# Properties predicted by machine learning for real and hypothetical materials (not simulated directly)

We ran ML-r2SCAN on orthorhombic Sr2Pt5Au5 (Pmmm, #47) and found that its figure of merit ρ0λ is 17.9 ×10⁻¹⁶ Ω m².

When triclinic (NH4)4(HTeOCl3)(HTeSO5Cl3)(SO4) (P1, #1) is calculated with ML-r²SCAN+rVV10, the atomization energy per atom is 3.50 eV/atom.

When Mg2ZnS3 (Fdd2) is calculated with ML-r2SCAN, the largest electromechanical coupling k_t² is 1.38 %.

When tetragonal K4Au6BaF24 (I4, #79) is calculated with ML-HSE06, the estimated fundamental gap including spin–orbit effects is 4.42 eV.

When tetragonal SrAc2Se4 (P4, #75) is calculated with ML-r²SCAN+rVV10 and r²SCAN, the largest longitudinal piezoelectric voltage constant is 33 mV m/N.

When tetragonal PrCoAs2 (P4/nmm, #129) is calculated with ML-r2SCAN, the C12 is 56 GPa.

We ran ML-r²SCAN, against HSE06's band edges on zirconium substituting for vanadium in rhombohedral CuVO3 (R-3, #148) and found that its depth ΔE of the deepest defect level from the closer of Ec and Ev is 0.174 eV.

We ran ML-r2SCAN on Cu8Al2Ge (C2/m) and found that its DOS at EF is 0.257 per eV per atom.

When tetragonal TiRhAuZn (P4mm, #99) is calculated with ML-r2SCAN, the C33 is 195 GPa.

When orthorhombic NiMn2Ca (Cmcm, #63) is calculated with ML-r2SCAN, the lowest-energy plasmon is 11.0 eV.

We ran ML-r2SCAN on La3Cu3B (Cmcm) and found that its minimum plasma frequency is 2.06 eV.

When amorphous Ta35Ga31Cr18Zn16 oxide is calculated with ML-r²SCAN+rVV10 (remark: a learned potential made the glass), the mean number of nearest neighbours around a cation is 4.97.